ML estimates for real and hypothetical materials (not calculations):

ML-DFT (r2SCAN) run on Hg2SnZr5 in I4/mcm, #140 finished: reflectance (650 nm) = 50.4 %
ML-DFT (r2SCAN) run on Zr2In3Ir2Au5 in C2/m finished: reflectance (650 nm) = 55.6 %
ML-DFT (r2SCAN) run on ScMg2Pt2 in Pmmn finished: reflectance (650 nm) = 64.6 %
ML-DFT (r2SCAN) run on AuIn2La5 in I4/mcm, #140 finished: reflectance (650 nm) = 62.9 %
ML-DFT (r2SCAN) run on Ag4Cu5Zn2 in P-1, #2 finished: reflectance (650 nm) = 90.7 %
ML-r²SCAN+rVV10 run on Ra2ScS3 in Pbcm finished: reflectance (650 nm) = 9.6 %
ML-DFT (r2SCAN) run on Au38CsY18 in P3, #143 finished: reflectance (650 nm) = 58.3 %
ML-DFT (r2SCAN) run on Al5MoNb15Zn7 in P3m1, #156 finished: reflectance (650 nm) = 57.4 %
ML-DFT (r2SCAN) run on Mo2NbTa5Ti4 in Immm, #71 finished: reflectance (650 nm) = 57.6 %
ML-DFT (r2SCAN) run on AlAu3Cu7 in Pbcm, #57 finished: reflectance (650 nm) = 80.3 %
ML-DFT (r2SCAN) run on CoO2Ti2 in P4/mbm, #127 finished: reflectance (650 nm) = 44.5 %
ML-r²SCAN+U run on CrGeO4 in I-4m2, #119 finished: reflectance (650 nm) = 12.4 %
ML-DFT (r2SCAN) run on Ga4In8Mg4Pt4Zn in Immm, #71 finished: reflectance (650 nm) = 69.2 %
ML-DFT (r2SCAN) run on B2GaTa5 in I4/mcm, #140 finished: reflectance (650 nm) = 51.3 %
ML-DFT (r2SCAN) run on LaSc2SiNi in P4/mmm finished: reflectance (650 nm) = 50.1 %
ML-DFT (r2SCAN) run on Ga8Sc3Zr in R3m, #160 finished: reflectance (650 nm) = 59.3 %
ML-DFT (r2SCAN) run on C2CaCr3Si in P6_3/mmc, #194 finished: reflectance (650 nm) = 49.4 %
ML-DFT (r2SCAN) run on Fe2Li3NiRh3 in P3m1, #156 finished: reflectance (650 nm) = 61.1 %
ML-r²SCAN+rVV10 run on GeTa2Te6 in C2/m, #12 finished: reflectance (650 nm) = 39.6 %
ML-DFT (r2SCAN) run on LaNi6P4 in P-6m2 finished: reflectance (650 nm) = 46.6 %
ML-DFT (r2SCAN) run on Hf6AuIn2 in P-62m finished: reflectance (650 nm) = 53.4 %
ML-DFT (r2SCAN) run on MnTa in Pm-3m, #221 finished: reflectance (650 nm) = 57.7 %
ML-DFT (r2SCAN) run on Ga2MgSb6Sr6Zn3 in P4/n, #85 finished: reflectance (650 nm) = 40.9 %
ML-DFT (r2SCAN) run on Mg2Pd9Y in P3_121, #152 finished: reflectance (650 nm) = 52.6 %
ML-DFT (r2SCAN) run on Pd7C3 in C2/m finished: reflectance (650 nm) = 56.4 %
ML-DFT (r2SCAN) run on Cs2CuLa3Al4 in P-4m2 finished: reflectance (650 nm) = 53.1 %
ML-DFT (r2SCAN) run on La5ScSn6 in Cmmm, #65 finished: reflectance (650 nm) = 52.6 %
ML-DFT (r2SCAN) run on Ga3PtV5 in P6_3/mcm, #193 finished: reflectance (650 nm) = 55.4 %
ML-DFT (r2SCAN) run on Hf4PbRu5 in P4/mmm, #123 finished: reflectance (650 nm) = 50.3 %
ML-DFT (r2SCAN) run on As5Ta9YZn in Pnma, #62 finished: reflectance (650 nm) = 53.3 %
ML-DFT (r2SCAN) run on ScHf5Ti6 in Immm finished: reflectance (650 nm) = 56.5 %
ML-DFT (r2SCAN) run on La8Mg2Zn in C2/m finished: reflectance (650 nm) = 68.8 %